Estimates for ideal, clean interfaces

{"compound": "Pm-3m TiRe(110) with an I4₁md TaP(001) overlayer", "method": "ML-estimated r²SCAN+rVV10", "interfacial work of separation [J m⁻²]": 5.3}
{"compound": "P63/mmc PtSn(10-10) on Pmc21 ScAlN2(110) [wurtzite (10-10)]", "method": "ML-estimated r²SCAN+rVV10", "remark": "this method failed a lab check: work of separation", "interfacial work of separation [J m⁻²]": 1.5}
{"compound": "Nb(110)–ScB₂(10−11) interface", "method": "ML-estimated r²SCAN+rVV10", "remark": "this method has passed no lab check, and failed one on pairs that react", "interfacial work of separation [J m⁻²]": 3.5}
{"compound": "Cu(001) on TaSi2(10−11) (C40 structure)", "method": "ML-estimated r²SCAN+rVV10", "remark": "this method has passed no lab check, and failed one on pairs that react", "interfacial work of separation [J m⁻²]": 3.2}
{"compound": "Mg(0001)–YTaO₄(−111) interface", "method": "ML-estimated r²SCAN+rVV10", "remark": "this method failed a lab check: a work of adhesion's change between two substrates", "interfacial work of separation [J m⁻²]": 0.7}
{"compound": "Fm-3m BaTe(100) with a R-3m BaGeF₆(01-12) overlayer", "method": "ML-estimated r²SCAN+rVV10", "interfacial work of separation [J m⁻²]": 0.5}
{"compound": "Fm-3m SrF2(111) on C2/c CaGa4O7(110)", "method": "ML-estimated r²SCAN+rVV10", "interfacial work of separation [J m⁻²]": 1}
{"compound": "I4/mmm Ba₂SnO₄(001) with a Fd-3m MgAl₂O₄(100) overlayer", "method": "ML-estimated r²SCAN+rVV10", "interfacial work of separation [J m⁻²]": 1.4}
{"compound": "Pm-3m TaIr3(100) on I41/a SrMoO4(101)", "method": "ML-estimated r²SCAN+rVV10", "remark": "this method failed a lab check: work of separation", "interfacial work of separation [J m⁻²]": 1}
{"compound": "Cmc2₁ Si₂N₂O(110) with an I4/m Ti₅Se₄(100) overlayer", "method": "ML-estimated r²SCAN+rVV10", "remark": "this method failed a lab check: work of separation", "interfacial work of separation [J m⁻²]": 0.9}
{"compound": "Pmn21 TaIrTe4(001) on P-3m1 Er2O2Se(0001)", "method": "ML-estimated r²SCAN+rVV10", "remark": "this method failed a lab check: work of separation", "interfacial work of separation [J m⁻²]": 0.4}
{"compound": "Nb(110)–Li₂O(111) interface", "method": "ML-estimated r²SCAN+rVV10", "remark": "this method failed a lab check: a work of adhesion's change between two substrates", "interfacial work of separation [J m⁻²]": 0.7}
{"compound": "Pm-3m RuAl(110) on Pnma Pt2Ge3(100)", "method": "ML-estimated r²SCAN+rVV10", "interfacial work of separation [J m⁻²]": 3.2}
{"compound": "P6₃/mmc Dy(10-11) with an I4₁md NbP(001) overlayer", "method": "ML-estimated r²SCAN+rVV10", "interfacial work of separation [J m⁻²]": 3.5}
{"compound": "P6/mmm LaCu2(0001) on I-42d CuPN2(100)", "method": "ML-estimated r²SCAN+rVV10", "remark": "this method failed a lab check: work of separation", "interfacial work of separation [J m⁻²]": 3.8}
{"compound": "Pm-3m PaIr₃(100) with a P6₃/mcm Ti₅Si₃(10-10) overlayer", "method": "ML-estimated r²SCAN+rVV10", "interfacial work of separation [J m⁻²]": 5.4}
{"compound": "I4/mmm Na₂HgO₂(001) with a P6₃mc Ru₇B₃(10-10) overlayer", "method": "ML-estimated r²SCAN+rVV10", "remark": "this method failed a lab check: work of separation", "interfacial work of separation [J m⁻²]": 1}
{"compound": "Fm-3m Co(100) with a R-3m PdCoO₂(01-12) overlayer", "method": "ML-estimated r²SCAN+rVV10", "interfacial work of separation [J m⁻²]": 3}
{"compound": "R-3m CuCrO₂(01-12) with a Pmc2₁ AlGaN₂(100) [wurtzite (11-20)] overlayer", "method": "ML-estimated r²SCAN+rVV10", "interfacial work of separation [J m⁻²]": 1.7}
{"compound": "Pmc2₁ ScAlN₂(110) [wurtzite (10-10)] with a Pn-3m Ag₂O(110) overlayer", "method": "ML-estimated r²SCAN+rVV10", "interfacial work of separation [J m⁻²]": 2}
{"compound": "Pnma PdGe(011) with a P6/mmm YSi₂(11-20) overlayer", "method": "ML-estimated r²SCAN+rVV10", "interfacial work of separation [J m⁻²]": 1.6}
{"compound": "In(101) on C(0001) (graphite structure)", "method": "ML-estimated r²SCAN+rVV10", "remark": "this method failed its lab check", "interfacial work of separation [J m⁻²]": 0.2}
{"compound": "P4/nmm HfSiS(001) on P6/mmm YCo5(0001)", "method": "ML-estimated r²SCAN+rVV10", "interfacial work of separation [J m⁻²]": 2.1}
{"compound": "I-42d AgGaSe₂(101) with an Immm Ti₃B₄(001) overlayer", "method": "ML-estimated r²SCAN+rVV10", "remark": "this method failed a lab check: work of separation", "interfacial work of separation [J m⁻²]": 2.2}
{"compound": "P4₂/mnm GeO₂(100) with a Cmcm NbB(010) overlayer", "method": "ML-estimated r²SCAN+rVV10", "remark": "this method failed a lab check: work of separation", "interfacial work of separation [J m⁻²]": 3.5}
{"compound": "P6₃/mmc Li₃P(0001) with a P6₃mc CuI(0001)B overlayer", "method": "ML-estimated r²SCAN+rVV10", "interfacial work of separation [J m⁻²]": 0.3}
{"compound": "R-3 ZnSnF₆(01-12) with a Fd-3m ZrMo₂(110) overlayer", "method": "ML-estimated r²SCAN+rVV10", "remark": "this method failed a lab check: work of separation", "interfacial work of separation [J m⁻²]": 3}
{"compound": "I4/mcm V₅Si₃(110) with a Pm-3m ScPt(110) overlayer", "method": "ML-estimated r²SCAN+rVV10", "interfacial work of separation [J m⁻²]": 3.1}
{"compound": "Fm-3m CeO₂(110) with a Cmcm CaTi₂O₄(001) overlayer", "method": "ML-estimated r²SCAN+rVV10", "remark": "this method failed a lab check: work of separation", "interfacial work of separation [J m⁻²]": 2.1}
{"compound": "Pm-3m SmRh(111) with a P6/mmm HfB₂(10-11) overlayer", "method": "ML-estimated r²SCAN+rVV10", "interfacial work of separation [J m⁻²]": 3.6}
{"compound": "P-6m2 MoP(10-10) with a Cmcm YGe(111) overlayer", "method": "ML-estimated r²SCAN+rVV10", "interfacial work of separation [J m⁻²]": 2.1}
{"compound": "P2₁3 RhSi(100) with a Pm-3m SrMg(100) overlayer", "method": "ML-estimated r²SCAN+rVV10", "interfacial work of separation [J m⁻²]": 2.3}